Learned estimates of DFT results for possibly hypothetical materials (not calculations).

Calculations on Ta vacancy in Sr2TaAs3 (space group C2/c) (in the growth that favours it most) with ML-r2SCAN with HSE06 band edges (remark: further charges may be stable) yield an E_form (E_F at midgap) of 2.0 eV. Calculations on amorphous Ca62Ni35Si3 oxynitride with 50% N with ML-r2SCAN with HSE06's shift (remark: a learned potential made the glass; this method failed a lab check) yield a predicted optical band gap (Tauc) of 2.9 eV. Calculations on Rb2CrF6 (space group P6_122) with ML-DFT (r2SCAN) (remark: without LO-TO splitting) yield a highest-frequency Γ mode without LO–TO splitting of 636 cm-1. With ML-r2SCAN with hybrid band edges, we obtain for an AlNbO4 gate dielectric on ML MoS2 (remark: a learned potential made the glass; this method failed a lab check) a CBM of the insulator relative to the semiconductor of 1.0 eV. Calculations on ScSO4 (space group Cmmm) with ML-PBEsol+U (remark: without LO-TO splitting) yield a highest-frequency Γ mode without LO–TO splitting of 1004 cm-1. Calculations on tetragonal TaO2(110) deposited on tetragonal NaMgAs(001) with ML-r2SCAN+rVV10 (remark: this method failed a lab check) yield a work per unit area to separate the interface into two free surfaces of 0.6 J m⁻². With ML-r2SCAN+rVV10 with HSE06 band edges, we obtain for Se_Al in Li2Al2Te3Se (space group P1) (remark: further charges may be stable) a (0/-) acceptor level above the valence band of 1.4 eV. Calculations on LiCoS2 (space group R-3m) with ML-DFT (r2SCAN) yield an average electron effective mass of 0.7 m_e.